Output of a DFT surrogate for known or invented materials (not simulated directly).

compound  space group  method  static dielectric constant κ
Ca5 Mg1 Se2 Te4  No. 12  ML-DFT-r2SCAN  13.7
C2 Li3 N1 O15 Te3  No. 11  ML-DFT-r2SCAN  13.2
Mn1 O5 S1  No. 62  ML-DFT-HSE06  12.7
YAgSe2  P-421m  ML-DFT-r2SCAN  16.9
B1 Cr1 Mn2 O5  No. 55  ML-r²SCAN+U and HSE06  10.7
P2 Se6 Ti2  No. 14  ML-r²SCAN and r²SCAN+rVV10  13.1
Cd2 In6 O17 Si3  No. 57  ML-DFT-r2SCAN  11.5
As1 Cs1 Te3 Zn1  No. 103  ML-DFT-r2SCAN  19.8
BaMoO4  I41/a  ML-DFT-r2SCAN  9.5
ordered Hg₀.₂Mg₀.₈SiAs₂  No. 1  ML-r²SCANh  11.5
Sr(OH)Br  R3m  ML-r²SCAN, with HSE06's ε∞  6.54
As2 Cu1 O8 Sr2  No. 12  ML-r²SCAN, with HSE06's ε∞  7.4
Cd1 Cu9 Hg1 In1 Sn22 Te30  No. 14  ML-r²SCAN+rVV10  64.9
Ga2 O2 Sr1  No. 141  ML-DFT-HSE06  16.9
Ag1 Ga1 O4 Si1  No. 82  ML-DFT-r2SCAN  6.6
ZnSe2S5  Pbcn  ML-DFT-r2SCAN  9.1